Machine-learning estimates for real and hypothetical materials (not simulated directly).

amorphous Zr66Ti24Hf10 oxide
functional: ML-r2SCAN with HSE06's shift
remark: a learned potential made the glass; this method failed a lab check
estimated Tauc optical gap: 4.40 eV

a-Zr$_{0.53}$Ta$_{0.25}$Te$_{0.22}$O$_{2.125}$
functional: ML-r2SCAN with HSE06's shift
remark: a learned potential made the glass; this method failed a lab check
estimated Tauc optical gap: 4.30 eV